Estimates for ideal, clean interfaces

| formula | functional | remark | work of separation (WoS) [J m-2] |
|---|---|---|---|
| P21/m HfTe3(001) on Fm-3m CaS(100) | estimated r²SCAN+rVV10 | this method failed a lab check: work of separation | 0.4 |
| tetragonal TaO2(100) on a tetragonal TiSb2(112) substrate | estimated r²SCAN+rVV10 | - | 1.4 |
| TiSi2(010) (Cmcm) on a cubic LaCd(100) substrate | estimated r²SCAN+rVV10 | - | 2.8 |
| trigonal Zr5Te6(10-10) on a rhombohedral CrI3(0001) substrate | estimated r²SCAN+rVV10 | this method failed a lab check: work of separation | 0.3 |